Rough figures, taken from calculations and perturbed at random.

Going by approximate r2SCAN+rVV10 with HSE06 band edges, the Ec(GdScO3) - Ec(CaHBr) for perovskite GdScO3(001) deposited on PbFCl-type CaHBr(001) (remark: 4f levels left out) should be 1.91 eV.
Question: For tetragonal CdGeAs2(100) deposited on cubic Si(110), what is the Ec(CdGeAs2) - Ec(Si) in approximate r2SCAN+rVV10 with HSE06 band edges? Answer: about -0.38 eV.
At the approximate r2SCAN+rVV10 with HSE06 band edges level, the Ec(Li2Se) - Ec(Cd2GeAs4) for cubic Li2Se(111) deposited on orthorhombic Cd2GeAs4(100) is about 2.1 eV.
For a system consisting of orthorhombic PdP2O6(210) deposited on α-Zn2SiO4(21-31), the approximate r2SCAN+rVV10 with HSE06 band edges Ec(PdP2O6) - Ec(Zn2SiO4) is -0.76 eV.
For Fd-3m ZnGa2O4(110) on Pnma LaInO3(001), approximate r2SCAN+rVV10 with HSE06 band edges gives the Ec(ZnGa2O4) - Ec(LaInO3) as -0.21 eV.
If you need the Ec(SrMoO4) - Ec(Li2O) for I41/a SrMoO4(101) on Fm-3m Li2O(111), approximate r2SCAN+rVV10 with HSE06 band edges gives -2.7 eV.
Estimated Ec(Sc2Si2O7) - Ec(MgSiAs2) for monoclinic Sc2Si2O7(010) deposited on tetragonal MgSiAs2(110) (approximate r2SCAN+rVV10 with HSE06 band edges): 0.48 eV.
As for orthorhombic GeSe(100) deposited on tetragonal Li2CN2(101), the Ec(GeSe) - Ec(Li2CN2) with approximate r2SCAN+rVV10 with HSE06 band edges comes out at about -3.22 eV.
For stannite Cu2CdGeTe4(001) deposited on tetragonal GeO2(100), the Ec(Cu2CdGeTe4) - Ec(GeO2) at the approximate r2SCAN+rVV10 with HSE06 band edges level of theory is about 0.73 eV.
In the case of cubic PbS(100) deposited on cubic ZrOS(100), the Ec(PbS) - Ec(ZrOS) from approximate r2SCAN+rVV10 with HSE06 band edges is -1.27 eV.
The approximate r2SCAN+rVV10 with HSE06 band edges value of the Ec(SrCl2) - Ec(LuTaO4) for cubic SrCl2(111) deposited on monoclinic LuTaO4(010) is 1.8 eV.
Modelling rhombohedral RbLaO2(10-14) deposited on cubic Li2S(110) with approximate r2SCAN+rVV10 with HSE06 band edges, one finds that the Ec(RbLaO2) - Ec(Li2S) is -0.15 eV.
Within the approximate r2SCAN+rVV10 with HSE06 band edges approximation, the Ec(Ba5Nb4O15) - Ec(MgPdF6) for hexagonal perovskite Ba5Nb4O15(0001) deposited on rhombohedral MgPdF6(0001) takes the value 1.31 eV.
If you need the Ec(AlP) - Ec(BaCO3) for F-43m AlP(100) on Pnma BaCO3(101), approximate r2SCAN+rVV10 with HSE06 band edges gives about -0.61 eV.
Our approximate r2SCAN+rVV10 with HSE06 band edges estimate of the Ec(Te) - Ec(GaGeTe) for trigonal Te(10-10) deposited on α-GaGeTe(0001) is -0.27 eV.
Turning to cubic GaP(110) deposited on trigonal MgO2H2(0001), the approximate r2SCAN+rVV10 with HSE06 band edges Ec(GaP) - Ec(MgO2H2) amounts to about -4.35 eV.
Using approximate r2SCAN+rVV10 with HSE06 band edges, we find that the Ec(HgCdTe2) - Ec(BaAu2O4) for P-4m2 HgCdTe2(100) [zincblende (110)] on I41/a BaAu2O4(112) is about -1.6 eV.
The approximate r2SCAN+rVV10 with HSE06 band edges functional places the Ec(AgInS2) - Ec(NaO) for tetragonal AgInS2(101) deposited on hexagonal NaO(10-10) at -2.1 eV.
